Estimated by a model fitted to DFT

{"formula": "film of hexagonal Hf5Si3(10-10) on tetragonal FePt(001)", "xc": "ML-estimated r2SCAN+rVV10", "work of separation [J/m²]": 5.2}
{"formula": "film of cubic PdSb2(110) on hexagonal Ti5Si3(10-10)", "xc": "ML-estimated r2SCAN+rVV10", "work of separation [J/m²]": 3.2}
{"formula": "P6222 NbGe2(10-10) on P4/mbm Mo3B2(201)", "xc": "ML-estimated r2SCAN+rVV10", "work of separation [J/m²]": 3.5}
{"formula": "film of hexagonal NbN(10-11) on tetragonal CoSn2(100)", "xc": "ML-estimated r2SCAN+rVV10", "work of separation [J/m²]": 2.5}
{"formula": "film of orthorhombic MoGe2(100) on cubic Pd(111)", "xc": "ML-estimated r2SCAN+rVV10", "work of separation [J/m²]": 3.7}
{"formula": "film of tetragonal AgGaTe2(110) on rhombohedral CuFeO2(01-12)", "xc": "ML-estimated r2SCAN+rVV10", "work of separation [J/m²]": 0.7}
{"formula": "Co(0001) coating on NiSi2(111) (fluorite structure)", "xc": "ML-estimated r2SCAN+rVV10", "remark": "this method has passed no lab check, and failed one on pairs that react", "work of separation [J/m²]": 3.5}
{"formula": "film of hexagonal Tm(0001) on rhombohedral BaTiF6(11-20)", "xc": "ML-estimated r2SCAN+rVV10", "remark": "this method failed a lab check: work of separation", "work of separation [J/m²]": 2.4}
{"formula": "film of cubic Ta(100) on orthorhombic Sc2S3(001)", "xc": "ML-estimated r2SCAN+rVV10", "remark": "this method failed a lab check: work of separation", "work of separation [J/m²]": 1.8}
{"formula": "film of cubic ThGe(100) on cubic Mo3Ga(100)", "xc": "ML-estimated r2SCAN+rVV10", "work of separation [J/m²]": 2.9}
{"formula": "film of cubic LaMg(100) on cubic ScN(100)", "xc": "ML-estimated r2SCAN+rVV10", "remark": "this method failed a lab check: work of separation", "work of separation [J/m²]": 1.1}
{"formula": "P4/nmm NdOCl(001) on P63/mmc LaSeF(10-14)", "xc": "ML-estimated r2SCAN+rVV10", "work of separation [J/m²]": 0.6}
{"formula": "C2/m Nb2Se(001) on Ia-3 Sc2O3(110)", "xc": "ML-estimated r2SCAN+rVV10", "remark": "this method failed a lab check: work of separation", "work of separation [J/m²]": 1.2}
{"formula": "film of trigonal Ti2O(10-10) on orthorhombic TaB(001)", "xc": "ML-estimated r2SCAN+rVV10", "work of separation [J/m²]": 5.1}
{"formula": "film of tetragonal Ti5Si4(101) on tetragonal Ba2ZrS4(001)", "xc": "ML-estimated r2SCAN+rVV10", "remark": "this method failed a lab check: work of separation", "work of separation [J/m²]": 1.2}
{"formula": "film of tetragonal InBi(001) on cubic HfIr3(100)", "xc": "ML-estimated r2SCAN+rVV10", "work of separation [J/m²]": 3}
{"formula": "I4/mcm Nb5Si3(101) on P-6m2 WC(11-20)", "xc": "ML-estimated r2SCAN+rVV10", "work of separation [J/m²]": 5.1}
{"formula": "film of tetragonal PbBrF(001) on tetragonal MgH2(110)", "xc": "ML-estimated r2SCAN+rVV10", "work of separation [J/m²]": 0.3}
{"formula": "film of cubic TmTl(100) on tetragonal Cu2WS4(001)", "xc": "ML-estimated r2SCAN+rVV10", "remark": "this method failed a lab check: work of separation", "work of separation [J/m²]": 2.1}
{"formula": "film of tetragonal CoSn2(100) on monoclinic GaTe(20-1)", "xc": "ML-estimated r2SCAN+rVV10", "remark": "this method failed a lab check: work of separation", "work of separation [J/m²]": 0.4}